| Crystal | Method | Remark | Interfacial work of separation [J/m^2] |
|---|---|---|---|
| distrontium silicide (001)/copper(111) interface, fit 2 | ML-r2SCAN+rVV10 | this method failed a lab check | 1.8 |
| palladium monogermanide (011)/indium phosphide (110) interface, fit 3 | ML-r2SCAN+rVV10 | this method failed a lab check | 1.2 |
| I4/mmm BaO2(001) on P42/nmc Zn3P2(101) | ML-r2SCAN+rVV10 | this method failed a lab check | 0.7 |
| manganese antimonide (10-10)/lithium(110) interface | ML-r2SCAN+rVV10 | this method failed a lab check | 1.5 |
| I4/mcm Ir3Si(101) on Fm-3m Xe(100) | ML-r2SCAN+rVV10 | this method failed a lab check | 0.3 |
| LaRh(010)/silicon(100) interface | ML-r2SCAN+rVV10 | this method failed a lab check | 2.5 |
| R-3m KLaO2(10-14) on Ia-3 AgSbF6(100) | ML-r2SCAN+rVV10 | this method failed a lab check | 0.8 |
| TiIr3(110)/YNi2(100) interface, fit 3 | ML-r2SCAN+rVV10 | this method failed a lab check | 4.7 |
| Nb3Pt(110)/Ta2GaC(0001) interface | ML-r2SCAN+rVV10 | this method failed a lab check | 5.1 |
| nickel diantimonide (010)/CZTSe(100) interface | ML-r2SCAN+rVV10 | this method failed a lab check | 0.9 |
| platinum(100)/ScPd3(100) interface, fit 4 | ML-r2SCAN+rVV10 | this method failed a lab check | 4.7 |
| nickel diantimonide (101)/trinickel phosphide (110) interface | ML-r2SCAN+rVV10 | this method failed a lab check | 1.8 |
| ditellurium pentoxide (001)/HfIr3(111) interface | ML-r2SCAN+rVV10 | this method failed a lab check | 2.3 |
| tetragonal molybdenum dioxide (100)/ruthenium(0001) interface | ML-r2SCAN+rVV10 | this method failed a lab check | 2.4 |
| bcc tungsten(110)/palladium(II) selenide (001) interface | ML-r2SCAN+rVV10 | this method failed a lab check | 3.1 |
| bismuth oxyiodide (001)/aluminum carbide (0001) interface | ML-r2SCAN+rVV10 | this method failed a lab check | 0.3 |